ML estimates for materials that may not exist (not calculations)

Crystal	Space group	Theory	SOC-corrected formation energy [eV/atom]
YMgIn2O6	R3	ML-r²SCAN	-2.35